Machine-learning estimates, not calculations

1. 2H-WSe2, substitutional silicon on the tungsten sublattice beside calcium at a tungsten site: estimated HSE06 neutral complex dissociation energy 1.03 eV
2. wurtzite ZnO, one N atom in place of a host O atom and a single Cu interstitial side by side: ML-predicted HSE06 binding energy (positive if they attract) (between neutral defects) 2.11 eV
3. monoclinic HfO2, extra, interstitial Li atom beside a F interstitial: ML-estimated HSE06 pair binding energy for a Fermi level at mid-gap 0.67 eV
4. corundum (Al2O3), Sr on Al's site next to interstitial Cu: ML-HSE06 binding energy at E_F = the valence band's top -0.37 eV
5. α-quartz SiO2, Br in place of one O atom paired with an O_i interstitial: ML-estimated HSE06 pair binding energy for a Fermi level at the conduction band's bottom -0.34 eV
6. 4H-SiC [P63mc], F_i defect in the first coordination shell of the N_i defect: ML-predicted HSE06 binding energy (positive if they attract) (Fermi level at mid-gap) 1.2 eV
7. bulk 2H-MoS2, complex of Al at a Mo site and substitutional Hf on the Mo sublattice: estimated HSE06 binding energy (Fermi level at the conduction band's bottom) -1.61 eV
8. monoclinic ZrO2 [P21/c], Ti atom occupying a Zr site beside Ta replacing a Zr atom: estimated HSE06 Fermi-level-dependent binding energy at mid-gap 0.08 eV
9. rutile TiO2, C_O-Co_i complex: surrogate HSE06 binding energy (positive if they attract) (C_O(+2) + Co_i(+1) → C_O–Co_i(+3)) 0.76 eV
10. zinc-blende GaAs, Ca_Ga-W_Ga pair: estimated HSE06 binding energy of the complex formed via Ca_Ga(-1) + W_Ga(+3) → Ca_Ga–W_Ga(+2) 0.81 eV
11. wurtzite GaN, complex of Cl at a site normally held by N and one K atom in place of a host Ga atom at nearest-neighbour separation: ML-estimated HSE06 binding energy (positive if they attract) (Fermi level at the conduction band's bottom) 2.1 eV
12. HfZrO4 [Pc], B on Zr's site next to N on O's site, an ordered alloy: surrogate HSE06 energy lowering upon pairing, B_Zr(-3) + N_O(-1) → B_Zr–N_O(-4) -0.33 eV
13. β-Ga2O3, I occupying one O site next to substitutional Al on the Ga site: ML-HSE06 complex binding energy, Al_Ga(0) + I_O(+1) → Al_Ga–I_O(+1) 0.03 eV
14. wurtzite AlN [P63mc], complex of Si substituting for Al and the As-on-N substitution at nearest-neighbour separation: estimated HSE06 fixed-charge binding energy for As_N(0) + Si_Al(+1) → As_N–Si_Al(+1) 0.35 eV
15. rhombohedral LaAlO3, nearest-neighbor pair of a Ni atom at an interstitial site and substitutional Mg on the Al sublattice: ML-predicted HSE06 pair binding energy (Mg_Al(-1) + Ni_i(0) → Mg_Al–Ni_i(-1)) 0.27 eV
16. diamond-cubic Ge [Fd-3m], single Zn atom replacing Ge and substitutional Zn on the Ge site on neighbouring sites: ML-estimated HSE06 fixed-charge binding energy (q = -2) -0.26 eV